# Predictions of a model fitted to DFT for materials that may not exist

1. CrRu2 (C2/m): ML-r2SCAN meta-GGA interband ε2 (5 eV) 9.7
2. hexagonal Ba2NiSi3 (P-62m, #189): ML-r2SCAN meta-GGA interband ε2 (5 eV) 7.32
3. LaRhBiIn3 (Pmma): ML-r2SCAN meta-GGA interband ε2 (5 eV) 7.85
4. monoclinic CuGeIn2 (P21/m, #11): ML-r2SCAN meta-GGA interband ε2 (5 eV) 3.76
5. orthorhombic O5Sr2Ti2 (Imma, #74): ML-r2SCAN meta-GGA interband ε2 (5 eV) 3.06
6. monoclinic Ag4Ca3Co2 (C2/m, #12): ML-r2SCAN meta-GGA interband ε2 (5 eV) 3.47
7. Mo3Ru2 (P4/mmm): ML-r2SCAN meta-GGA interband ε2 (5 eV) 14.4
8. orthorhombic CaCuY2 (Pnma, #62): ML-r2SCAN meta-GGA interband ε2 (5 eV) 3.92
9. trigonal Ca3GeIn18La2Pt4 (P-3m1, #164): ML-r2SCAN meta-GGA interband ε2 (5 eV) 5.40
10. trigonal Ru3Sc2Te (P-3m1, #164): ML-r2SCAN meta-GGA interband ε2 (5 eV) 13.1
11. triclinic InNiS2SeZr (P-1, #2): ML-r2SCAN meta-GGA interband ε2 (5 eV) 8.27
12. orthorhombic Rh5Ru3 (Pmm2, #25): ML-r2SCAN meta-GGA interband ε2 (5 eV) 5.52
13. orthorhombic C3IrMn5SnSr3 (Cmcm, #63): ML-r2SCAN meta-GGA interband ε2 (5 eV) 6.52
14. orthorhombic GaMg3Nb12 (Pmmm, #47): ML-r2SCAN meta-GGA interband ε2 (5 eV) 9.2
15. rhombohedral Cd4Mn5Ru (R3, #146): ML-r2SCAN meta-GGA interband ε2 (5 eV) 6.53
16. IrPt2Al3 (P-3m1): ML-r2SCAN meta-GGA interband ε2 (5 eV) 6.44